Output of a DFT surrogate

With ML-DFT (r2SCAN), we obtain for a Fe₇PtC₂(110) slab (Fm3̄m) a surface energy σ of 2.3 J/m².

Calculations on the BiScO₃/SrHfₓTi₁₋ₓO₃ (x = 0.25) interface, strained to YLuO₃ (001) with an ML model of a dielectric-dependent hybrid+SOC (remark: this method failed a lab check) yield an Ev(first layer) - Ev(second layer) of 0.6 eV.

Calculations on amorphous Mg₀.₇Ta₀.₃O₁.₄₅/SiGe₃ with ML-r2SCAN with hybrid band edges (remark: a learned potential made the glass; this method failed a lab check) yield a conduction-edge offset (insulator minus the semiconductor) of 2.3 eV.

With ML-r2SCAN+rVV10, we obtain for CuGeAsSe (F222) a shear elastic modulus of 34 GPa.